Estimates for ideal, clean interfaces

P-3m1 TiSe2(0001) on P4/mcc TaTe4(110) was studied in ML-predicted r2SCAN+rVV10, where its ideal work of separation equals 0.24 J/m².